Rough figures, taken from calculations and perturbed at random

When the O_i-O_i complex in β-Ga2O3 is calculated with approximate HSE06, the binding energy for O_i(-2) + O_i(0) → O_i–O_i(-2) is 0.57 eV.

We ran approximate HSE06 on Mg on the Hf sublattice in the first coordination shell of one Sr atom in place of a host Hf atom in monoclinic HfO2 (remark: the host may rearrange around Mg_Hf–Sr_Hf(+1); a lower state of Mg_Hf–Sr_Hf(+1) may be missing; the host may rearrange around Mg_Hf(+1); the host may rearrange around Sr_Hf(0)) and found that its charge-conserving binding energy for Mg_Hf(+1) + Sr_Hf(0) → Mg_Hf–Sr_Hf(+1) is 1.17 eV.

We ran approximate HSE06 on the first-neighbour pair formed by substitutional Ge on the Zr site and Al occupying one Zr site in monoclinic ZrO2 (P21/c) and found that its energy gain upon Al_Zr(-1) + Ge_Zr(0) → Al_Zr–Ge_Zr(-1) is -0.17 eV.